Estimates for ideal, clean interfaces

At the estimated r²SCAN+rVV10 level, ErMg(110) on top of Ba₃GeO(010) (remark: this method failed a lab check: work of separation) shows a work of separation of 1.17 J/m². According to estimated r²SCAN+rVV10, Mo₃B₂(110) on top of BaMg₂P₂(101̄1) (remark: this method failed a lab check: work of separation) has a work of separation of 1.99 J/m². According to estimated r²SCAN+rVV10, Pm-3m Sc3InN(100) on I4/mcm RbN3(001) (remark: this method failed a lab check: work of separation) has a work of separation of 1.91 J/m². At the estimated r²SCAN+rVV10 level, CuAlTe₂(103) on top of BaF₂(110) shows a work of separation of 0.41 J/m². According to estimated r²SCAN+rVV10, PbClF(001) on top of tetragonal BaTiO₃(110) has a work of separation of 0.57 J/m². At the estimated r²SCAN+rVV10 level, Sr₂ZnN₂(110) on top of Ge(111) shows a work of separation of 1.55 J/m². At the estimated r²SCAN+rVV10 level, RuO₂(101) on top of In(101) shows a work of separation of 1.48 J/m². At the estimated r²SCAN+rVV10 level, WN(0001) on top of Zr₂InN(0001) shows a work of separation of 5.82 J/m². At the estimated r²SCAN+rVV10 level, YZn(100) on top of Pt₂Si(100) shows a work of separation of 3.61 J/m². At the estimated r²SCAN+rVV10 level, Fm-3m Pt(111) on Fm-3m Ac(100) shows a work of separation of 4.07 J/m². At the estimated r²SCAN+rVV10 level, TaSi₂(101̄0) on top of LaCd(100) shows a work of separation of 3.15 J/m². At the estimated r²SCAN+rVV10 level, Al(110) on top of NbIr(101) shows a work of separation of 3.42 J/m². At the estimated r²SCAN+rVV10 level, TiGe₂(010) on top of LaB₆(111) shows a work of separation of 1.62 J/m². According to estimated r²SCAN+rVV10, Ir(100) on top of In₄Se₃(010) (remark: this method failed a lab check: work of separation) has a work of separation of 1.56 J/m². According to estimated r²SCAN+rVV10, Bi(011̄2) on top of ScPd₃(110) has a work of separation of 2.16 J/m². At the estimated r²SCAN+rVV10 level, Ag₂O(100) on top of AlF₃(101̄4) shows a work of separation of 0.88 J/m².